ML estimates for known or invented materials (not calculations)

EuPd₂Zn₃(100) surface (Cmcm) was studied in ML-r²SCAN, where its H adsorption energy (r2SCAN) equals -0.30 eV. Within ML-r2SCAN+rVV10 with HSE06 band edges, the Zr (0001)–LaScO₃ (100) (orthorhombic perovskite type) interface is found to have an electron barrier height of 1.30 eV. Within ML-r²SCAN, a-P₀.₅₈Sr₀.₂₆Ca₀.₁₆O₁.₈₇ (remark: a learned potential made the glass) is found to have a static dielectric constant of 7.8. Within ML-HSE06, the (110) surface of Ac4N2Se3 (C2) (from the bulk band edges) is found to have an IP of 4.79 eV. Within ML-r2SCAN, quasi-harmonic to first order, Tb4ScGa6Al6 (Im-3m) is found to have a r²SCAN orientation-averaged coefficient of linear thermal expansion at 300 K of 14.2 10⁻⁶/K. Within ML-r2SCAN+rVV10, the (11-1) surface of CaS6Ba2 (C2/m) (from the bulk band edges) is found to have an IP of 4.47 eV. amorphous Ge39Ti38Si23 oxide was studied in ML-r2SCAN+rVV10 (remark: a learned potential made the glass), where its density equals 3.33 g/cc. FrFe₂Cl₇ (I4₁/amd) was studied in ML-r2SCAN+U+rVV10, where its average electron effective mass equals 22.0 m_0. the TiRe/Si (001) contact, with interfacial Be was studied in ML-r²SCAN, where its interface energy per unit area equals 0.40 J m⁻². Within ML-r2SCAN with HSE06's shift, a-Al₀.₄₁Si₀.₃₂Ta₀.₂₇O₁.₉₃ (remark: a learned potential made the glass; this method failed a lab check) is found to have a predicted optical band gap Eg from the Tauc plot of 5.10 eV. Within ML-r²SCAN, Ta₂O₃(SO₃)₂ (P2₁/c) is found to have a formation energy from the elements of -2.20 eV/atom. Mg3ZnTe4 (I-42m) was studied in ML-r2SCAN+rVV10, where its hole effective mass equals 0.85 m_0. a-Ta₀.₈₂Ti₀.₁₁Ge₀.₀₇O₂.₄₁ was studied in ML-r2SCAN with HSE06's shift (remark: a learned potential made the glass; this method failed a lab check), where its predicted optical band gap Eg from the Tauc plot equals 4.55 eV. LaTaC2 (R-3m) was studied in ML-r²SCAN, where its intrinsic resistivity at 300 K equals 57 μΩ·cm. Within ML-r²SCAN, a-Al₀.₈₇Nb₀.₁₃O₁.₆₃ (remark: a learned potential made the glass) is found to have a static dielectric constant of 10.4. Within ML-r²SCAN, LiLuF₄(103) surface (I4₁/a) is found to have an IP of 8.63 eV.